Calculated results with some random noise added

{"compound": "baddeleyite (ZrO2)", "system": "C-on-O substitution next to a F-on-O substitution", "method": "approximate DFT-HSE06", "E_b (energy cost of separating the pair) for neutral defects [eV]": 1.92}
{"compound": "ferroelectric orthorhombic HfO2", "system": "Mg-on-Hf substitution next to an O vacancy defect", "method": "approximate DFT-HSE06", "E_b (energy cost of separating the pair) for Mg_Hf′′ + Vac_O× ⇌ (Mg_Hf–Vac_O)′′ [eV]": -0.33}
{"compound": "diamond cubic Si", "space_group": "Fd-3m", "system": "As on Si's site next to As on Si's site", "method": "approximate DFT-HSE06", "E_b (energy cost of separating the pair) for As_Si• + As_Si• ⇌ (As_Si–As_Si)•• [eV]": -0.18}
{"compound": "c-In2O3", "system": "Hf-on-In substitution next to a Ti-on-In substitution", "method": "approximate DFT-HSE06", "E_b (energy cost of separating the pair) for Fermi level in the middle of the gap [eV]": 0.02}